Neural-network predictions for possibly hypothetical materials

ML-HSE06 with spin–orbit coupling gives the ZnCdSe (Zn content 87.5%)/In0.25Al0.125Ga0.625As0.875Sb0.125 heterojunction, pseudomorphic on InP(001) (remark: this method failed a lab check) a hole barrier from the first layer into the second of -0.89 eV. ML-r²SCAN+rVV10 with HSE06 band edges predicts that monolayer SnO on Pt(110) (remark: this method failed a lab check) has an electron barrier of 2.16 eV. ML-GW (G0W0@r²SCAN) gives Ca2O6SnZr in Pm-3m an estimated band gap of 5.78 eV. ML-DFT (r2SCAN) predicts that As3CaHfNaO11 in Cm (at a temperature of 300 K) has an isotopically pure lattice thermal conductivity of 1.48 W/(m K). ML-DFT (r2SCAN) gives AgF6IrZn in Cmc21 a mean electron mass of 0.61 electron masses. ML-DFT (r2SCAN) gives amorphous Fe67Nb21Co12 alloy (at.%) (remark: a learned potential made the glass) a formation energy of 0.13 eV/atom. ML-DFT (r2SCAN) predicts that IrRh in contact with amorphous SiO2 (remark: a learned potential made the glass) has a unrelaxed work of separation of 0.56 J/m². ML-r²SCAN+rVV10 with HSE06 band edges predicts that Fm-3m YB12(111) on R-3m Bi2Te2S(0001) (remark: this method failed a lab check) has an electron barrier of -0.45 eV. ML-DFT (r2SCAN) predicts that crystalline Mo3Pt in contact with amorphous HfO2, with 4.5 O/nm² at the interface (remark: a learned potential made the glass; this method failed a lab check) has an effective work function of 4.56 eV. ML-hybrid DFT (HSE06) gives AsRbS2 in R-3 an estimated band gap of 2.89 eV. ML-r²SCAN with HSE06's shift predicts that a-Ga5Ge34Si22S39 (at.%) (remark: a learned potential made the glass; this method failed a lab check) has an estimated Tauc gap of 1.04 eV. ML-r²SCAN+U+rVV10 gives F11OV3 in Pc a bulk modulus of 25.2 GPa. ML-r²SCAN+rVV10 predicts that AgInCr4Se8 in F-43m has an estimated band gap of 0.27 eV. ML-DFT (r2SCAN) predicts that Y12Al2Ga7Sb7As in P-6 has a shear modulus of 46.4 GPa. ML-DFT (r2SCAN) predicts that Cd2GeN4Si in I-42m (at a temperature of 300 K) has an isotopically pure lattice thermal conductivity of 25.4 W/(m K). ML-r²SCAN+rVV10 predicts that a-(SnO2)0.57(Al2O3)0.145(ZrO2)0.218(Sc2O3)0.067 (remark: a learned potential made the glass) has a formation energy of -2.62 eV/atom. ML-DFT (r2SCAN) gives Ge in the Cu matrix (T = 450 K) a free energy of segregation to grain boundaries of -0.40 eV. ML-hybrid DFT (HSE06) gives the Ge2HfO6(110) surface in C2/c (from the bulk band edges) an ionization potential of 8.68 eV. ML-DFT (r2SCAN) gives HfNa2O9Si3 in P63/m a hole mass of 4.0 m_e. ML-hybrid DFT (HSE06) predicts that Cs9Nb2O12P in Pnma has an estimated band gap of 4.54 eV. ML-r²SCAN with HSE06 band edges gives TiTe on GaN(0001) (remark: this method failed a lab check) an electron barrier of 0.13 eV. ML-DFT (r2SCAN) gives BLuO3 in P63/m an estimated band gap of 5.14 eV. ML-r²SCAN+rVV10 with HSE06 band edges predicts that the lithium niobate-type LiTaO3 (10−10)/Al (001) interface has an electron barrier of 0.65 eV. ML-hybrid DFT (HSE06) gives N on O's site in HoAsO4 in I41/amd (remark: further charges may be stable; 4f levels left out) a transition level above valence band (0/-1) of 2.93 eV.